Calculated results with some random noise added

When Ta<sub>i</sub> migration in ordered zinc blende Si<sub>0.5</sub>Ge<sub>0.5</sub> (q=0, unpaired electrons: 1) is calculated with approximate r²SCAN (remark: If the spin changes on the way, to 3 unpaired electrons, the barrier in r2SCAN could be as low as 2.05 eV; If the spin changes on the way, to 3 unpaired electrons, the barrier in HSE06 could be as low as 2.01 eV), the migration barrier in all three dimensions is 2.41 eV.
When Ni<sub>i</sub> migration in rhombohedral lithium tantalate (q=+2, unpaired electrons: 2) is calculated with approximate r²SCAN, the energy barrier for migration within the (0 0 1) plane is 2.06 eV.
We ran approximate r²SCAN on Ti migration by the vacancy mechanism in HfO2 (P21/c) (monoclinic, on Hf's site, paired with a vacancy of Hf, charge -4) and found that its migration barrier along [0 0 1] is 2.4 eV.
When B<sub>i</sub> migration in monoclinic zirconia (q=+3) is calculated with approximate r²SCAN, the migration barrier along [0 0 1] is 1.33 eV.